Surrogate-model predictions

crystal, method, remark, result
Pnma chrome carbide (001) on R-3m RbNdS2(0001), ML-r2SCAN+rVV10, this method failed a lab check: work of separation, separation work 0.4 J/m^2
titanium aluminide (101)/anti-anatase-structured dimolybdenum nitride (001) interface, ML-r2SCAN+rVV10, "this method has passed no lab check, and failed one on pairs that react", ideal work of separation (W_sep) 3.6 J/m^2
Pm-3m YZn(100) on I-43d Sc4C3(100), ML-r2SCAN+rVV10, this method failed a lab check: work of separation, separation work 2.4 J/m^2
Fd-3m LiZn(111) on Fm-3m sodium oxide (111), ML-r2SCAN+rVV10, this method failed a lab check: work of separation, separation work 0.9 J/m^2
Fm-3m LaH2(111) on P42/nmc HfO2(100), ML-r2SCAN+rVV10, this method failed a lab check: work of separation, separation work 1.6 J/m^2
C2/c niobium pentoxide (111) on Pnma SrCaSn(100), ML-r2SCAN+rVV10, -, separation work 1.4 J/m^2
C2/m tantalum diantimonide (10-1) on Pm-3m VRh3(111), ML-r2SCAN+rVV10, -, separation work 2.4 J/m^2
Fd-3m YIr2(110) on P2_1/c Pd7Se2(001), ML-r2SCAN+rVV10, -, separation work 3.4 J/m^2
Fm-3m nickel(100) on I-42m Ag2BaGeS4(110), ML-r2SCAN+rVV10, this method failed a lab check: work of separation, separation work 1.8 J/m^2
Pbam Ti9Se2(010) on I4/mcm W5Si3(100), ML-r2SCAN+rVV10, -, separation work 2.3 J/m^2
Pm-3m LaPb3(111) on R-3m antimony(0001), ML-r2SCAN+rVV10, -, separation work 0.6 J/m^2
P63/mmc Mo2GaC(10-10) on Pm-3m TiTc(110), ML-r2SCAN+rVV10, -, separation work 3.9 J/m^2
P6_3/mmc erbium(10-10) on P4/mbm Mo3B2(100), ML-r2SCAN+rVV10, -, separation work 4 J/m^2
Pm-3n Nb3Ge(100) on I4/mmm Ca4P2O(001), ML-r2SCAN+rVV10, this method failed a lab check: work of separation, separation work 1.8 J/m^2
I4/mmm NbGa3(001) on Im-3m potassium(111), ML-r2SCAN+rVV10, -, separation work 1 J/m^2
I4/mcm AgAuF4(110) on Fm-3m KBr(110), ML-r2SCAN+rVV10, -, separation work 0.8 J/m^2
Fm-3m YSb(100) on Pbcn FeAl3Si2(001), ML-r2SCAN+rVV10, -, separation work 1.7 J/m^2
Fm-3m iridium(110) on I4/mmm Ca4Bi2O(001), ML-r2SCAN+rVV10, this method failed a lab check: work of separation, separation work 2.1 J/m^2
Pm-3m CoAl(100) on I4/mmm BaO2(001), ML-r2SCAN+rVV10, this method failed a lab check: work of separation, separation work 4.1 J/m^2
Pm-3m PrHg(110) on C2/m Lu2Si2O7(110), ML-r2SCAN+rVV10, this method failed a lab check: work of separation, separation work 1 J/m^2
I4/m Ti5Se4(100) on P6_3/mmc ruthenium(10-11), ML-r2SCAN+rVV10, -, separation work 2.4 J/m^2
P6_3/mmc scandium oxysulfide (0001) on R-3m KErS2(0001), ML-r2SCAN+rVV10, -, separation work 0.2 J/m^2
Rh(111) on Sr-ended SrZrO3(010) (orthorhombic perovskite structure), ML-r2SCAN+rVV10, this method failed a lab check: a work of adhesion's change between two substrates, ideal work of separation (W_sep) 1.2 J/m^2
R-3c lanthanum aluminate (0001) on P2_1/m hafnium triselenide (001), ML-r2SCAN+rVV10, -, separation work 0.3 J/m^2